C20H15I2NO [No. 2] by ML-r2SCAN+rVV10 shifted to the HSE06 gap => energy at which direct absorption first reaches 10 per micrometre 3.24 eV
Ba2CdO2At2 [No. 12] by ML-r2SCAN shifted to the HSE06 gap + SOC => energy at which direct absorption first reaches 10 per micrometre 3.91 eV
K2SnTeS6 [No. 156] by ML-r2SCAN shifted to the HSE06 gap => energy at which direct absorption first reaches 10 per micrometre 2.66 eV
LaMg2IrH8 [No. 164] by ML-r2SCAN shifted to the HSE06 gap => energy at which direct absorption first reaches 10 per micrometre 3.02 eV